# Estimates from a network trained on simulations (not calculations)

Compound, Method, Shortest distance across [Å]
"orthorhombic TlI(010) on cubic AlSb(100), fit 2", ML-r2SCAN+rVV10, 2.70
cubic Rh(111) on rhombohedral NaN3(01-12), ML-r2SCAN+rVV10, 2.22
"I-42m Cu2CdSnS4(001) on P63/mmc WSe2(0001), fit 2", ML-r2SCAN+rVV10, 2.68
F-43m AlSb(100) on Fm-3m Li2S(111), ML-r2SCAN+rVV10, 2.38
monoclinic ScAl3N4(010) [wurtzite (11-20)] on orthorhombic AlGaN2(010) [wurtzite (10-10)], ML-r2SCAN+rVV10, 1.89
hexagonal Lu(0001) on InSe(0001) (P63/mmc), ML-r2SCAN+rVV10, 2.66
cubic Pd3Sn(111) on orthorhombic Cu2SnTe3(101), ML-r2SCAN+rVV10, 2.53
hexagonal LaSeF(10-10) on 4H SiC(11-20), ML-r2SCAN+rVV10, 1.64
cubic AuZn(111) on rhombohedral NaInS2(10-14), ML-r2SCAN+rVV10, 2.38
monoclinic NbSb2(001) on hexagonal MoSe2(0001), ML-r2SCAN+rVV10, 2.72
P-3m1 BaMg2As2(0001) on R-3m Bi(0001), ML-r2SCAN+rVV10, 3.00
cubic YPt3(100) on tetragonal Ba2SnO4(001), ML-r2SCAN+rVV10, 2.24
cubic Li3Sb(110) on hexagonal MnAs(10-10), ML-r2SCAN+rVV10, 2.54
tetragonal Cs2HgO2(110) on cubic GaSb(110), ML-r2SCAN+rVV10, 1.91
hexagonal YSi2(10-11) on Ge2As2Se5(0001) (P-3m1), ML-r2SCAN+rVV10, 2.82
tetragonal CaGeN2(001) on tetragonal AlGaAs2(112) [zincblende (110)], ML-r2SCAN+rVV10, 1.82
tetragonal BaAl2Te4(100) on orthorhombic RuSb2(010), ML-r2SCAN+rVV10, 2.94
cubic ErMg(110) on cubic YNi2(111), ML-r2SCAN+rVV10, 2.58
monoclinic Cu6Sn5(100) on cubic TmIn3(111), ML-r2SCAN+rVV10, 2.61
cubic Li(110) on hexagonal GaS(0001), ML-r2SCAN+rVV10, 2.31
tetragonal TiAl(101) on rhombohedral CaSnF6(01-12), ML-r2SCAN+rVV10, 1.89
trigonal SrMg2As2(0001) on orthorhombic Sb2Se3(100), ML-r2SCAN+rVV10, 2.61
"Fm-3m NbN(100) on Fd-3m Si(110), fit 2", ML-r2SCAN+rVV10, 2.16
"tetragonal TiAl3(001) on cubic Au(100), fit 2", ML-r2SCAN+rVV10, 2.58